Output of a DFT surrogate (not first-principles results)

At the ML-hybrid DFT (HSE06) level, a-Al$_{0.74}$La$_{0.26}$O$_{1.054}$N$_{0.297}$ (remark: a learned potential made the glass) shows a predicted band gap including tail states of 4.03 eV.
At the ML-hybrid DFT (HSE06) level, a-Ge$_{25}$Sb$_{23}$Se$_{21}$Te$_{31}$ (remark: a learned potential made the glass) shows a predicted gap without tail states of 1.38 eV.
According to ML-hybrid DFT (HSE06), a-Si$_{0.81}$La$_{0.15}$Sc$_{0.04}$O$_{1.659}$N$_{0.164}$ (remark: a learned potential made the glass) has a predicted band gap including tail states of 4.99 eV.
At the ML-hybrid DFT (HSE06) level, a-Sb$_{23}$Se$_{23}$S$_{54}$ (remark: a learned potential made the glass) shows a predicted gap without tail states of 1.83 eV.
At the ML-hybrid DFT (HSE06) level, amorphous 87.2SiO$_2$-3.7La$_2$O$_3$-2.7Al$_2$O$_3$-6.4MgO (mol%) (remark: a learned potential made the glass) shows a predicted band gap including tail states of 5.80 eV.
According to ML-DFT (r2SCAN), amorphous 55Ta$_2$O$_5$-45SiO$_2$ (mol%) (remark: a learned potential made the glass) has a predicted band gap including tail states of 3.79 eV.
At the ML-hybrid DFT (HSE06) level, amorphous gallium tantalum oxynitride (Ta/(Ga+Ta) = 0.47, N/(N+O) = 0.31) (remark: a learned potential made the glass) shows a predicted band gap including tail states of 3.48 eV.
At the ML-r2SCAN+D3 level, amorphous As14Si10Sb4Se49S23 (remark: a learned potential made the glass) shows a predicted gap without tail states of 1.86 eV.
According to ML-DFT (r2SCAN), amorphous Si72Al19Y9 oxynitride with 33% N (remark: a learned potential made the glass) has a predicted band gap including tail states of 3.61 eV.
At the ML-hybrid DFT (HSE06) level, amorphous 61.7ZnO-31.9SrO-6.4Al$_2$O$_3$ (mol%) (remark: a learned potential made the glass) shows a predicted band gap including tail states of 3.87 eV.
At the ML-hybrid DFT (HSE06) level, amorphous Al71As23Mg6 oxide (remark: a learned potential made the glass) shows a predicted band gap including tail states of 4.87 eV.
According to ML-DFT (r2SCAN), amorphous Si64Y29Sr7 oxide (remark: a learned potential made the glass) has a predicted band gap including tail states of 4.66 eV.
At the ML-DFT (r2SCAN) level, amorphous 70SiO$_2$-16MgO-14TiO$_2$ (mol%) (remark: a learned potential made the glass) shows a predicted band gap including tail states of 3.15 eV.
According to ML-r2SCAN+D3, a-Ge$_{46}$Sb$_7$Se$_{47}$ (remark: a learned potential made the glass) has a predicted gap without tail states of 1.36 eV.
According to ML-DFT (r2SCAN), amorphous Si59Al38Mn3 oxynitride with 22% N (remark: a learned potential made the glass) has a predicted band gap including tail states of 3.53 eV.
According to ML-DFT (r2SCAN), amorphous 97.4SiO$_2$-2.6Sc$_2$O$_3$ (mol%) (remark: a learned potential made the glass) has a predicted band gap including tail states of 5.10 eV.
At the ML-hybrid DFT (HSE06) level, amorphous 69SiO$_2$-29.4TiO$_2$-1.5Al$_2$O$_3$ (mol%) (remark: a learned potential made the glass) shows a predicted band gap including tail states of 4.76 eV.
According to ML-DFT (r2SCAN), amorphous Ti40Si34Al26 oxide (remark: a learned potential made the glass) has a predicted band gap including tail states of 3.01 eV.
At the ML-hybrid DFT (HSE06) level, amorphous As31Te69 (remark: a learned potential made the glass) shows a predicted gap without tail states of 1.25 eV.
At the ML-r2SCAN+D3 level, a-Sb$_{14}$Ga$_{14}$S$_{72}$ (remark: a learned potential made the glass) shows a predicted gap without tail states of 1.41 eV.
According to ML-hybrid DFT (HSE06), a-Mg$_{0.55}$Si$_{0.45}$O$_{1.037}$N$_{0.276}$ (remark: a learned potential made the glass) has a predicted band gap including tail states of 4.25 eV.
According to ML-DFT (r2SCAN), a-Si$_{0.78}$Ta$_{0.22}$O$_{1.167}$N$_{0.629}$ (remark: a learned potential made the glass) has a predicted band gap including tail states of 2.37 eV.
At the ML-r2SCAN+D3 level, a-Ga$_{11}$Ge$_{10}$Se$_{79}$ (remark: a learned potential made the glass) shows a predicted gap without tail states of 1.50 eV.
At the ML-hybrid DFT (HSE06) level, a-Si$_{0.7}$Al$_{0.3}$O$_{1.084}$N$_{0.51}$ (remark: a learned potential made the glass) shows a predicted band gap including tail states of 4.69 eV.
At the ML-hybrid DFT (HSE06) level, amorphous 24.8Ga$_2$O$_3$-46.9MgO-13.1Ta$_2$O$_5$-15.2SrO (mol%) (remark: a learned potential made the glass) shows a predicted band gap including tail states of 4.77 eV.
At the ML-DFT (r2SCAN) level, amorphous Al41Si31Sc28 oxide (remark: a learned potential made the glass) shows a predicted band gap including tail states of 4.27 eV.
At the ML-hybrid DFT (HSE06) level, amorphous Ta61Si32Y7 oxynitride with 35% N (remark: a learned potential made the glass) shows a predicted band gap including tail states of 3.31 eV.
At the ML-DFT (r2SCAN) level, amorphous silicon strontium titanium oxynitride (Sr/(Si+Sr+Ti) = 0.09, Ti/(Si+Sr+Ti) = 0.07, N/(N+O) = 0.07) (remark: a learned potential made the glass) shows a predicted band gap including tail states of 2.80 eV.
According to ML-DFT (r2SCAN), amorphous 30Al$_2$O$_3$-57.1SiO$_2$-12.9Y$_2$O$_3$ (mol%) (remark: a learned potential made the glass) has a predicted band gap including tail states of 4.53 eV.
According to ML-DFT (r2SCAN), a-Mg$_{0.44}$Si$_{0.34}$Sc$_{0.22}$O$_{0.866}$N$_{0.389}$ (remark: a learned potential made the glass) has a predicted band gap including tail states of 3.12 eV.
At the ML-r2SCAN+D3 level, a-Sb$_{21}$As$_{10}$Si$_{15}$Se$_{44}$Te$_{10}$ (remark: a learned potential made the glass) shows a predicted gap without tail states of 1.61 eV.
According to ML-r2SCAN+D3, a-Ge$_{36}$Ga$_{15}$Se$_{28}$Te$_{21}$ (remark: a learned potential made the glass) has a predicted gap without tail states of 1.30 eV.